# Approximate values from a learned model for known or invented materials

Calculations on RaSrInAgCl6 in P63/m with ML-r²SCAN yield an estimated energy gap of 3.29 eV.